Estimates from a network trained on simulations for known or invented materials.

Calculations on ordered Ba0.5Sr0.5Zn1.5Hg1.5O4 (space group #4) with ML-r²SCAN+U yield an effective mass of electrons of 0.5 m0.
With ML-r²SCAN+U, we obtain for Na5ScF8 (space group #65) an effective mass of electrons of 2.3 m0.
Calculations on Li2MgHf2N4 (space group #194) with ML-DFT-r2SCAN yield an effective mass of electrons of 0.6 m0.
Calculations on (I2H5)(H2VO4) (space group #44) with ML-r²SCAN+rVV10 yield an effective mass of electrons of 15 m0.
Calculations on C4H16Cl2CuN4O8 (space group #2) with ML-r²SCAN+rVV10 yield an effective mass of electrons of 30 m0.
Calculations on B9H8Br2O3 (space group #147) with ML-r²SCAN+rVV10 yield an effective mass of electrons of 3 m0.
Calculations on BeAl2F2Cl6 (space group #12) with ML-r²SCAN+U+rVV10 yield an effective mass of electrons of 0.5 m0.
With ML-r²SCAN+U, we obtain for Y3VF6·4H2O (space group Immm) an effective mass of electrons of 6 m0.
Calculations on ordered Ba2Sn0.5Si0.5S4 (space group #26) with ML-r²SCAN+rVV10 yield an effective mass of electrons of 0.9 m0.
With ML-r²SCAN+rVV10, we obtain for Rb6Nb4S25 (space group #148) an effective mass of electrons of 6 m0.
Calculations on CuTe2I (space group #14) with ML-r²SCAN+rVV10 yield an effective mass of electrons of 0.7 m0.
Calculations on Ca2EuTa2O8 (space group #166) with ML-DFT-r2SCAN yield an effective mass of electrons of 1.1 m0.